Surrogate-model predictions

surrogate r2SCAN+rVV10 predicts that the Ni2Si(210)–TiAl(101) interface (remark: this method has passed no lab check, and failed one on pairs that react) has a reversible work per unit area to separate the interface into two free surfaces of 3.74 J/m^2.

surrogate r2SCAN+rVV10 predicts that cubic InP(100) covered by cubic LaH2(110) (remark: this method failed a lab check: work of separation) has a work per unit area to separate the interface into two free surfaces of 1.95 J/m^2.

surrogate r2SCAN+rVV10 predicts that Fm-3m YSb(100) on I-42d MgSiAs2(101) (remark: this method failed a lab check: work of separation) has a work per unit area to separate the interface into two free surfaces of 0.79 J/m^2.

surrogate r2SCAN+rVV10 predicts that rhombohedral Y6WO12(01-12) covered by hexagonal YB2(10-11) (remark: this method failed a lab check: work of separation) has a work per unit area to separate the interface into two free surfaces of 2 J/m^2.

surrogate r2SCAN+rVV10 gives cubic NdS(100) covered by cubic Pb(100) a work per unit area to separate the interface into two free surfaces of 0.85 J/m^2.

surrogate r2SCAN+rVV10 gives P42/mnm MoO2(001) on Pm-3m ErMg(100) a work per unit area to separate the interface into two free surfaces of 3.93 J/m^2.

surrogate r2SCAN+rVV10 gives cubic Ir(100) covered by cubic YPt2(100) a work per unit area to separate the interface into two free surfaces of 4.51 J/m^2.

surrogate r2SCAN+rVV10 predicts that the Ti-terminated Ti2GaC(0001)–Zr(0001) interface (remark: this method has passed no lab check, and failed one on pairs that react) has a reversible work per unit area to separate the interface into two free surfaces of 4.07 J/m^2.

surrogate r2SCAN+rVV10 gives cubic Sr3SnO(100) covered by tetragonal W2B(001) a work per unit area to separate the interface into two free surfaces of 2.3 J/m^2.

surrogate r2SCAN+rVV10 predicts that Fm-3m Al(110) on P4132 Nb3Al2C(110) has a work per unit area to separate the interface into two free surfaces of 3.24 J/m^2.

surrogate r2SCAN+rVV10 predicts that Fm-3m PtSn2(111) on R-3m Bi(01-12) has a work per unit area to separate the interface into two free surfaces of 0.76 J/m^2.

surrogate r2SCAN+rVV10 gives cubic NbRh3(110) covered by tetragonal In(101) a work per unit area to separate the interface into two free surfaces of 3.87 J/m^2.

surrogate r2SCAN+rVV10 predicts that Amm2 BaTiO3(100) on I-42d CdSiAs2(101) has a work per unit area to separate the interface into two free surfaces of 0.47 J/m^2.

surrogate r2SCAN+rVV10 gives cubic Au(100) covered by tetragonal Y2BiO2(103) a work per unit area to separate the interface into two free surfaces of 1.58 J/m^2.

surrogate r2SCAN+rVV10 predicts that cubic BaMoO3(111) covered by orthorhombic LaRh(010) has a work per unit area to separate the interface into two free surfaces of 2.28 J/m^2.

surrogate r2SCAN+rVV10 gives tetragonal Pt2Si(101) covered by cubic TiRe(110) a work per unit area to separate the interface into two free surfaces of 4.04 J/m^2.